Surrogate-model predictions

face-centered cubic Pt(111)/hexagonal Hf5Ge3(10-10); surrogate r2SCAN+rVV10; interfacial work of separation: 5.49 J/m2
tetragonal NbAs(103)/orthorhombic Bi2SiO5(110); surrogate r2SCAN+rVV10 (remark: this method failed a lab check: work of separation); interfacial work of separation: 0.54 J/m2
RuAl(110) deposited on Pt-terminated PtCoO2(0001) (delafossite type); surrogate r2SCAN+rVV10 (remark: this method has passed no lab check, and failed one on pairs that react); interfacial work of separation: 5.67 J/m2
Pm-3m TiRu(111) on Fm-3m Ag(110); surrogate r2SCAN+rVV10; interfacial work of separation: 2.93 J/m2
R3m InSe(0001) on R-3m TlBiTe2(0001); surrogate r2SCAN+rVV10; interfacial work of separation: 0.21 J/m2
cubic AcH2(110)/cubic Na2S(111); surrogate r2SCAN+rVV10 (remark: this method failed a lab check: work of separation); interfacial work of separation: 0.75 J/m2
orthorhombic Li2PdO2(001)/tetragonal K2PtCl4(201); surrogate r2SCAN+rVV10; interfacial work of separation: 0.32 J/m2
hexagonal SrIn2P2(10-10)/cubic CdS(110); surrogate r2SCAN+rVV10; interfacial work of separation: 0.73 J/m2
tetragonal NbP(101)/hexagonal TiB2(0001); surrogate r2SCAN+rVV10; interfacial work of separation: 4.95 J/m2
P6/mmm ZrB2(10-11) on P63/mmc WS2(0001); surrogate r2SCAN+rVV10 (remark: this method failed a lab check: work of separation); interfacial work of separation: 0.65 J/m2
K(110) on LaScO3(010) (orthorhombic perovskite structure); surrogate r2SCAN+rVV10 (remark: this method failed a lab check: a work of adhesion's change between two substrates); interfacial work of separation: 0.82 J/m2
CoAl(110) on ZrC(001) (rock salt structure); surrogate r2SCAN+rVV10 (remark: this method has passed no lab check, and failed one on pairs that react); interfacial work of separation: 2.58 J/m2